ML estimates (not simulated directly).

[ML-HSEsol] TiPtSn (space group F4̄3m, cubic): ε(0) = 22.1
[ML-DFT (r2SCAN)] Ca₃In₂₈CrN₃₂ (space group P3m1, trigonal): ε(0) = 14.8
[ML-DFT (r2SCAN)] YBS₃ (space group Pna2₁, orthorhombic): ε(0) = 12.4
[ML-r²SCAN and r²SCAN+rVV10] Fr₂KSbBr₆ (space group Fm3̄m, cubic): ε(0) = 8.8
[ML-hybrid DFT (HSE06)] Gd₂ScAlO₆ (space group P2₁/c, monoclinic): ε(0) = 21.2
[ML-DFT (r2SCAN)] ordered Cd₀.₇₅Zn₀.₂₅Te (space group I4̄2m, tetragonal): ε(0) = 10.6
[ML-DFT (r2SCAN)] In₁₇Sc₁₅O₄₈ (space group P1̄, triclinic): ε(0) = 17.6
[ML-DFT (r2SCAN)] Sn₆SiO₈ (space group P2₁, monoclinic): ε(0) = 15.8
[ML-r²SCAN+U and HSE06] Cr2(PO4)F (space group C2/c): ε(0) = 8.5
[ML-DFT (r2SCAN)] sodium iodate (space group R3c, rhombohedral): ε(0) = 7.9
[ML-r²SCAN and HSE06] Ca₅Ga₆O₁₄ (space group Cc, monoclinic): ε(0) = 10.5
[ML-HSEsol] Mg₂Zn₅Te₇ (space group Pna2₁, orthorhombic): ε(0) = 8.9
[ML-r²SCAN+U and HSE06] K₂Mn(SO₄)₂·2H₂O (space group P2₁/c, monoclinic): ε(0) = 6.42
[ML-DFT (r2SCAN)] Ca₂CdAsP (space group Cmc2₁, orthorhombic): ε(0) = 17.0
[ML-r²SCAN and r²SCAN+rVV10] ordered Mg₀.₅Zn₀.₅SrTe₂ (space group I4̄2m, tetragonal): ε(0) = 13.6
[ML-hybrid DFT (HSE06)] SrCa₂TeO₆ (space group R3, rhombohedral): ε(0) = 11.1